| Compound | Symmetry | Case | Theory | Valence band maximum below the vacuum level [eV] |
|---|---|---|---|---|
| monoclinic Li6TlPb8Br24 | C2 | (1 0 0) surface | ML-r2SCAN | 6.5 |